Estimates, from a fitted model

# ML-estimated Debye temperature [K]; ML-estimated polycrystalline shear modulus [gigapascals]; ML-estimated melting point [K]; ML-estimated formation enthalpy [eV/atom]
LuNi2Bi: 216, 39, 1522, -0.48
YGeTe3 (space group P-31m): 174, 15, 1193, -0.84
rhombohedral EuCo3Ge7 (space group R-3c, #167): 354, 66, 1253, -0.34
SrSbS: 230, 23, 1398, -1.44
Fe0.054Co1.746Sn (space group P63/mmc): 329, 62, 1297, -0.07
Sr11Cd6As12: 246, 28, 1496, -1.02
monoclinic NbPd2B2 (space group Cc, #9): 388, 90, 1850, -0.51
GdRh4N: 309, 78, 1829, -0.54
LaRu4Mg12: 336, 35, 1161, -0.13
Ti2PSe2: 285, 31, 1564, -1.26
Ti3B0.76Ga0.24: 494, 74, 1787, -0.38
Fe0.1075Mn2.0425Ir5B2: 301, 110, 1770, -0.34
LaGaPt: 196, 26, 1601, -1.03
Gd3Pd29Si4B10: 283, 55, 1510, -0.56
MnH2Sb2F14: 229, 11, 513, -2.32
Nb0.4Hf0.6B2: 739, 240, 3441, -0.97